Surrogate-model predictions

With surrogate r2SCAN+rVV10, we obtain for a CaAg(111)/AlInN₂(010) [wurtzite (10-10)] stack (remark: this method failed a lab check: work of separation) a work of separation (WoS) of 2.27 J m⁻². Calculations on an YIr₂(110)/TiSi₂(021) (Cmcm) stack with surrogate r2SCAN+rVV10 yield a work of separation (WoS) of 4.52 J m⁻². With surrogate r2SCAN+rVV10, we obtain for a TaB₂(0001)/NbGa₃(112) stack a work of separation (WoS) of 4.3 J m⁻². With surrogate r2SCAN+rVV10, we obtain for a Co₂FeSi(110)/PaAs(100) stack a work of separation (WoS) of 2.91 J m⁻². Calculations on a Co₂Al₉(101)/ZrB₂(0001) stack with surrogate r2SCAN+rVV10 yield a work of separation (WoS) of 4.18 J m⁻². Calculations on a V₅Si₃(110)/AuI(001) stack with surrogate r2SCAN+rVV10 (remark: this method failed a lab check: work of separation) yield a work of separation (WoS) of 1.66 J m⁻². With surrogate r2SCAN+rVV10, we obtain for R-3c Zr3O(0001) on Fd-3m ZnGa2O4(111) (remark: this method failed a lab check: work of separation) a work of separation (WoS) of 3.65 J m⁻². Calculations on a PtGe₂(110)/NaO(101̄0) stack with surrogate r2SCAN+rVV10 (remark: this method failed a lab check: work of separation) yield a work of separation (WoS) of 0.98 J m⁻².